A fitted model's guesses for materials that may not exist

- Cd2GeS4 (Ama2), Cd vacancy, in the growth that favours it most: ML-r²SCAN+rVV10 with HSE06 band edges (remark: further charges may be stable) midgap formation energy 1.5 eV
- Y6TeO12 (R-3), substitutional Pr on the Y site, in the growth environment that most promotes this defect: ML-r²SCAN with HSE06 band edges (remark: further charges may be stable) midgap formation energy 0.2 eV
- NaMgZn2GaO5 (P21), substitutional F on the O site, in the growth environment that most promotes this defect: ML-r²SCAN with HSE06 band edges (remark: further charges may be stable) midgap formation energy -0.2 eV
- ZnInAsTe (R3m), substitutional Tb on the In site, in the growth environment that most promotes this defect: ML-r²SCAN+rVV10 with HSE06 band edges (remark: further charges may be stable) midgap formation energy 1.8 eV
- La3AgSiS7 (P63), substitutional Al on the Si site, in the growth environment that most promotes this defect: ML-r²SCAN with HSE06 band edges (remark: further charges may be stable) midgap formation energy -0.4 eV
- Zn2Sn2AsP3 (C2), H interstitial: an ML model of the study of a defect (r²SCAN, against HSE06's band edges) (remark: further charges may be stable) defect formation energy at mid-gap under the most favorable growth conditions 1.5 eV
- Ag2CdSiTeS3 (Cm), substitutional Br on the S site, in the growth environment that most promotes this defect: ML-r²SCAN+rVV10 with HSE06 band edges (remark: further charges may be stable) midgap formation energy 0.9 eV
- BeGeAs2 (I-42d), substitutional Zn on the Ge site: an ML model of the study of a defect (r²SCAN+rVV10, against HSE06's band edges) (remark: further charges may be stable) defect formation energy at mid-gap under the most favorable growth conditions 0.3 eV
- In3GaO6 (Ia-3), interstitial H, in the growth that favours it most: ML-r²SCAN with HSE06 band edges (remark: further charges may be stable) midgap formation energy -0.3 eV
- Al2Zr2O7 (C2/c), Mg on Al's site, in the growth that favours it most: ML-r²SCAN with HSE06 band edges (remark: further charges may be stable) midgap formation energy 0.5 eV
- Mg3HgTe4 (Fd-3), substitutional F on the Te site, in the growth environment that most promotes this defect: ML-r²SCAN+rVV10 with HSE06 band edges (remark: further charges may be stable) midgap formation energy 1.6 eV
- Cs2NaAl3F12 (R-3m), F-site vacancy, in the growth environment that most promotes this defect: ML-r²SCAN with HSE06 band edges (remark: further charges may be stable) midgap formation energy -1.0 eV
- Tl2NiO2 (Immm), interstitial Tl, in the growth that favours it most: ML-r²SCAN with HSE06 band edges (remark: further charges may be stable) midgap formation energy 1.4 eV
- Ag3Ge5P6 (I-43m), S interstitial: an ML model of the study of a defect (r²SCAN, against HSE06's band edges) (remark: further charges may be stable) defect formation energy at mid-gap under the most favorable growth conditions 1.4 eV
- CaAgCuCl4 (P21/c), H interstitial: an ML model of the study of a defect (r²SCAN+rVV10, against HSE06's band edges) (remark: further charges may be stable) defect formation energy at mid-gap under the most favorable growth conditions 1.8 eV
- HgZn2Be2S5 (C2), Sb on S's site, in the growth that favours it most: ML-r²SCAN+rVV10 with HSE06 band edges (remark: further charges may be stable) midgap formation energy 2.4 eV
- TiOSe (P213), O-site vacancy, in the growth environment that most promotes this defect: ML-r²SCAN with HSE06 band edges (remark: further charges may be stable) midgap formation energy 0.8 eV
- Sr2CaTeO6 (Fm-3m), Sr antisite on the Ca site, in the growth environment that most promotes this defect: ML-r²SCAN with HSE06 band edges (remark: further charges may be stable) midgap formation energy 0.5 eV
- CaSiAsP (Cc), Ca-site vacancy, in the growth environment that most promotes this defect: ML-r²SCAN with HSE06 band edges (remark: further charges may be stable) midgap formation energy 1.2 eV
- MgHgCd2S4 (I-42m), substitutional Se on the S site, in the growth environment that most promotes this defect: ML-r²SCAN+rVV10 with HSE06 band edges (remark: further charges may be stable) midgap formation energy 0.3 eV
- SrCa4P8 (C2/m), substitutional Nb on the P site, in the growth environment that most promotes this defect: ML-r²SCAN with HSE06 band edges (remark: further charges may be stable) midgap formation energy 3.8 eV
- rubidium cadmium bromide (Pnma), substitutional Se on the Br site: an ML model of the study of a defect (r²SCAN+rVV10, against HSE06's band edges) (remark: further charges may be stable) defect formation energy at mid-gap under the most favorable growth conditions 0.7 eV
- SrBeGe2Se4 (P2/m), substitutional Sb on the Ge site, in the growth environment that most promotes this defect: ML-r²SCAN+rVV10 with HSE06 band edges (remark: further charges may be stable) midgap formation energy 0.4 eV
- CaSb2F12 (P-1), S on F's site, in the growth that favours it most: ML-r²SCAN+rVV10 with HSE06 band edges (remark: further charges may be stable) midgap formation energy 1.8 eV
- Li2CdSiPo3Se (Cm), Li self-interstitial: an ML model of the study of a defect (r²SCAN+rVV10, against HSE06's band edges) (remark: further charges may be stable) defect formation energy at mid-gap under the most favorable growth conditions 0.5 eV
- Ag2CdGeTe3Se (Cm), substitutional Sn on the Te site, in the growth environment that most promotes this defect: ML-r²SCAN+rVV10 with HSE06 band edges (remark: further charges may be stable) midgap formation energy 1.7 eV
- Al4C2SeS (I-4), substitutional As on the S site, in the growth environment that most promotes this defect: ML-r²SCAN with HSE06 band edges (remark: further charges may be stable) midgap formation energy 1.4 eV
- SrBa5O6 (C2/m), interstitial Ba, in the growth that favours it most: ML-r²SCAN with HSE06 band edges (remark: further charges may be stable) midgap formation energy 2.5 eV
- CsTaTl2O6 (I-4), O-site vacancy, in the growth environment that most promotes this defect: ML-r²SCAN with HSE06 band edges (remark: further charges may be stable) midgap formation energy 0.0 eV
- Cu2HgPSeS3 (Cm), La on Hg's site, in the growth that favours it most: ML-r²SCAN with HSE06 band edges (remark: further charges may be stable) midgap formation energy 1.5 eV
- La3ScO6 (R-3), O self-interstitial: an ML model of the study of a defect (r²SCAN, against HSE06's band edges) (remark: further charges may be stable) defect formation energy at mid-gap under the most favorable growth conditions 0.0 eV
- Ca3SiO (Imma), V on Ca's site, in the growth that favours it most: ML-r²SCAN with HSE06 band edges (remark: further charges may be stable) midgap formation energy 2.0 eV